{"formula": "amorphous SiO2/HfO2 interface modified by an oxide layer of 75 at.% Ti and 25 at.% Zr on a cation basis", "xc": "ML-r²SCAN", "remark": "a learned potential made the glass; this method failed a lab check; the HfO2 is largely crystalline", "Vth change [V]": -0.066}
{"formula": "amorphous SiO2/HfO2 interface modified by an oxide layer of 75 at.% Dy and 25 at.% Sr on a cation basis", "xc": "ML-r²SCAN", "remark": "a learned potential made the glass; this method failed a lab check; the HfO2 is largely crystalline", "Vth change [V]": -0.622}
{"formula": "amorphous SiO2/HfO2 interface modified by an oxide layer of 75 at.% Ra and 25 at.% Ce on a cation basis", "xc": "ML-r²SCAN", "remark": "a learned potential made the glass; this method failed a lab check; the HfO2 is largely crystalline", "Vth change [V]": -0.909}
{"formula": "amorphous SiO2/HfO2 with an oxide layer of 75% Li and 25% La", "xc": "ML-r²SCAN", "remark": "a learned potential made the glass; this method failed a lab check; the HfO2 is largely crystalline", "Vth change [V]": -0.836}
{"formula": "amorphous SiO2/HfO2 interface modified by an oxide layer of 50 at.% La and 50 at.% Sr on a cation basis", "xc": "ML-r²SCAN", "remark": "a learned potential made the glass; this method failed a lab check; the HfO2 is largely crystalline", "Vth change [V]": -0.957}
{"formula": "amorphous SiO2/HfO2 interface modified by an oxide layer of 75 at.% Ga and 25 at.% Li on a cation basis", "xc": "ML-r²SCAN", "remark": "a learned potential made the glass; this method failed a lab check; the HfO2 is largely crystalline", "Vth change [V]": -0.296}
{"formula": "amorphous SiO2/HfO2 with an oxide layer of 75% Al and 25% Pa", "xc": "ML-r²SCAN", "remark": "a learned potential made the glass; this method failed a lab check; the HfO2 is largely crystalline", "Vth change [V]": 0.114}
{"formula": "amorphous SiO2/HfO2 interface modified by an oxide layer of 50 at.% Pr and 50 at.% Ti on a cation basis", "xc": "ML-r²SCAN", "remark": "a learned potential made the glass; this method failed a lab check; the HfO2 is largely crystalline", "Vth change [V]": -0.325}